Rough figures, taken from calculations and perturbed at random

approximate HSE06 run on alpha-quartz SiO2 [P3221], Ga on Si's site next to N on O's site finished: trap level E_t − E_v (0/1+) = 1.97 eV